| crystal | theory | remark | Young's modulus [GPa] |
|---|---|---|---|
| a-(SiO2)0.53(GeO2)0.4(ZrO2)0.07 | ML-r²SCAN+rVV10 | a learned potential made the glass | 57 |